Estimates, from a fitted model

Table. ML-estimated atomic volume [Å³ per atom].
ScBPd$_4$: 14.1
NaMnH$_5$CNF$_4$: 9.8
sodium silver telluride NaAg$_3$Te$_2$ (C2/m): 25
Ag2Hg7As8I6: 29
Li2RbN: 19.3
Mn2H10C2N2O7 (C2/c): 9.4
YRhSeO$_6$: 11.7
EuKSbCl$_6$: 30
MnCuH$_{16}$C$_8$N$_{12}$O$_8$: 10.5
thallium strontium nickel oxide Tl$_2$Sr$_2$NiO$_6$: 14.0
Na12Y11Ge16: 24
NiNbCl4: 22
SrAg$_2$Si$_2$O$_6$: 14.0
C$_{10}$H$_4$Cl$_2$CuN$_4$Se$_4$: 15.4
Yb-Nd-Pd compound YbNdPd: 27
rubidium strontium molybdenum fluoride Rb$_2$Sr$_2$MoF$_{12}$: 16.2
sodium chromium molybdenum oxide NaCrMo$_2$O$_8$: 14.0
sodium beryllium antimonide NaBe$_4$Sb$_3$: 19.6
La5GaNi5: 22
Hf$_2$Bi$_3$B$_6$C$_{21}$: 13.3
As4FeCoO8: 14.0
SbIF12: 14.9
lithium boride Li$_4$B$_3$: 11.3
CsNa$_2$Fe$_3$P$_4$BrO$_{14}$: 13.9